# Properties predicted by machine learning for known or invented materials

When Ba2LaAl2As4 (C2/m) is calculated with ML-r2SCAN+rVV10, the lightness in the CIE L*a*b* color space is 63.7.
When Rh7Ga2 (P6322) is calculated with ML-r2SCAN meta-GGA, the lowest bare plasma energy over all polarisations is 3.01 eV.
We ran ML-r2SCAN meta-GGA on Rh2SrSi2 (No. 70) and found that its interband ε_2 at 1.25 eV is 19.7.
We ran ML-r2SCAN meta-GGA on In2Y2S (No. 189) and found that its cohesive energy of the solid is 4.37 eV/atom.
We ran ML-HSE06 hybrid DFT on Ga6ZnPb5S15 (No. 40) and found that its estimated lowest direct bandgap is 3.13 eV.
We ran ML-r2SCAN meta-GGA on Mg4As2O (No. 139) and found that its wavenumber of the highest-lying longitudinal polar phonon is 532 cm-1.
When Al2Co3B2 (No. 10) is calculated with ML-r2SCAN meta-GGA, the reflectance R(λ_dip) is 36.4 %.
We ran ML-r2SCAN+rVV10 shifted to the HSE06 gap on C10H6Cl6As2Zn (No. 117) and found that its refractive index along the c axis at 589 nm is 1.93.
When AlNaO2 (310) (No. 141) (from the bulk band edges) is calculated with ML-HSE06 hybrid DFT, the electron affinity is -0.43 eV.
We ran ML-r2SCAN meta-GGA on Ti2PtB2 (P63/mmc) and found that its Poisson's coefficient ν is 0.269.
We ran ML-r2SCAN meta-GGA on Cu2MgF9 (No. 150) and found that its d ln M/d ln V is -0.08.
When Cr3Y3Si (No. 12) is calculated with ML-r2SCAN meta-GGA, the D(E_F) is 0.601 per eV per atom.
We ran ML-r2SCAN meta-GGA on Al4InTi5 (No. 83) and found that its mean sound velocity v_m is 4.57 km/s.
When Fm-3m CaF2 (111) grown on P21/m HfTe3 (001) is calculated with ML-r2SCAN+rVV10, the shortest film–substrate distance is 3.27 Å.
We ran ML-r2SCAN+rVV10 on InTlCa3Rb5Br13 (No. 2) and found that its density is 3.80 g/cc.
When MgGeS3 (No. 14) is calculated with ML-r2SCAN meta-GGA, the energy offset between the first and second valence bands is 0.003 eV.